Approximate values from a learned model (not simulated directly)

[ML-RPBE] InY2N3 in Cmc2_1, (010) face: RPBE adsorption energy of CO = -1.20 eV